| Formula | Theory | Shortest distance across [Å] |
|---|---|---|
| I4/mmm In(001) on Fm-3m Fe2RhGa(100) | ML-r²SCAN+rVV10 | 2.68 |
| Pbca PdSe2(001) on Pnma BaSi2O5(100) | ML-r²SCAN+rVV10 | 3.27 |
| Pbca PdSe2(001) on Pm-3m SrTiO3(100) | ML-r²SCAN+rVV10 | 2.86 |
| film of Ga(001) on YOF(0001) | ML-r²SCAN+rVV10 | 2.31 |
| film of Cr3C2(001) on CdCN2(11-20) | ML-r²SCAN+rVV10 | 1.93 |
| P42/mnm MgF2(110) on Fm-3m CaO(100) | ML-r²SCAN+rVV10 | 2.13 |
| film of δ-NbN(100) on Si(100), fit 2 | ML-r²SCAN+rVV10 | 2.02 |
| film of PtSi(100) on ZnTiO3(0001) | ML-r²SCAN+rVV10 | 1.75 |
| film of KDyS2(0001) on La4O4Se3(100) | ML-r²SCAN+rVV10 | 2.72 |
| film of SnTe(100) on hexagonal NbN(10-10) | ML-r²SCAN+rVV10 | 2.40 |
| film of Sc5Si3(0001) on Ag2SO4(111), fit 2 | ML-r²SCAN+rVV10 | 2.09 |
| Pnma LaLuO3(111) on Fm-3m Cu(110) | ML-r²SCAN+rVV10 | 1.91 |
| film of ScN(100) on SrBi2Ta2O9(100) | ML-r²SCAN+rVV10 | 2.05 |
| film of BaAg5(11-21) on InP(111)B | ML-r²SCAN+rVV10 | 2.54 |
| film of Au(111) on Y3TaO7(100) | ML-r²SCAN+rVV10 | 2.35 |
| Cmcm KCuO2(110) on Pn-3m Cu2O(110), fit 2 | ML-r²SCAN+rVV10 | 1.85 |